the (112) HfCuKSe₂S surface (space group Cmcm) was studied in ML-r2SCAN+rVV10, where its ionization potential (IP) equals 4.59 eV. Within ML-r2SCAN meta-GGA, the (101̄) ZrAgKTe₃ surface (space group P2₁/m) is found to have an ionization potential (IP) of 2.91 eV.